{"compound": "RuAl6HfCa2O14", "space_group": "Amm2", "method": "ML-r²SCAN", "logarithmic volume derivative of the magnetic moment": 0.22}